The numbers that follow are not calculations or measurements: all are machine-learned estimates of what the specified method would give. Some random noise has been added.

Entry for the Mo–Na complex (Mo_i–Na_i) in fluorite CaF2: estimated hybrid DFT (HSE06) E_bind (positive means attraction) for neutral pair from neutral constituents = -0.2 eV.
Within the estimated DFT (r2SCAN) approximation, the interfacial segregation energy for C at an interstitial site in the interfacial region of WB/Si(110) (remark: an idealized interface) takes the value -1.71 eV.
Within estimated r2SCAN+rVV10, the relaxed separation work (lower of the values for leaving the impurity on the film or on the substrate) for W(110) deposited over B at a coverage of 0.92 ML on RhSi(001) (remark: this method has passed no lab check, and failed one on pairs that react) comes to about 2.8 J m⁻².
Estimated segregation energy for one Nb atom in an interstitial position at the interface that Ge(100) forms with TiSi2 (remark: an idealized interface) (estimated DFT (r2SCAN)): -3.43 eV.
We report the estimated r2SCAN+rVV10 work of separation for the Al(001)/MgO(001) stack with S impurities at 1.0e15 cm⁻² between the layers (remark: this method failed a lab check: a work of adhesion's change between two substrates) as 0.5 J m⁻².
In the case of an aluminum interstitial complexed with a bismuth-for-gallium substitution in beta-Ga₂O₃, the pair binding energy (neutral pair from neutral constituents, isolated defects minus complex) from estimated hybrid DFT (HSE06) is 0.7 eV.
Question: For the oxygen self-interstitial neighboring a magnesium-for-germanium substitution (O_i–Mg_Ge) in α-quartz germanium(IV) oxide (#152), what is the binding energy (positive if they attract) (between neutral defects) in estimated hybrid DFT (HSE06)? Answer: 2.0 eV.
The relaxed adhesion energy (work per area to split the interface, minimized over which surface keeps the impurity) for Ba(110) on Ni2Si(100) with a sheet density of 2.9e14 F atoms per cm² between them (remark: this method has passed no lab check, and failed one on pairs that react), according to estimated r2SCAN+rVV10, is about 2.37 J m⁻².
For the relaxed work of separation of an interface holding Ti at a dose of 3.5e14 cm^-2 between Ag(111) and W2C(101) (remark: not checked against measurements), estimated DFT (r2SCAN) yields 2.4 J m⁻².
